Estimates, from a fitted model

Table. ML-estimated refractive index.
Te<sub>3</sub>Fe<sub>2</sub>Se<sub>12</sub> [No. 14] 3.74
BiV<sub>4</sub>HoLi<sub>6</sub>O<sub>14</sub> 2.05
Cs2CuH4Cl4O2 1.64
Fe<sub>7</sub>Sb<sub>10</sub>I<sub>8</sub>O<sub>18</sub> 2.33
PrSrSN 2.64
Li<sub>1.4</sub>K<sub>0.6</sub>SeO<sub>4</sub> [No. 62] 1.54
MgRb<sub>2</sub>F<sub>4</sub>H<sub>4</sub>O<sub>2</sub> 1.41
KZn4As2P 3.42
potassium metatitanate [No. 14] 1.73
Cl<sub>6</sub>Cs<sub>3</sub>FeLi 1.64
RbCoBr3 [P63/mmc] 1.83
H<sub>2</sub>Co<sub>2</sub>S<sub>3</sub>O<sub>12</sub> 1.63
Ba<sub>2</sub>K<sub>2</sub>S<sub>3</sub>O<sub>12</sub> 1.59
RbYW<sub>2</sub>O<sub>8</sub> 2.03
Rb<sub>2</sub>ZnCl<sub>4</sub>H<sub>4</sub>O<sub>2</sub> 1.54
PdCdO<sub>3</sub> 2.93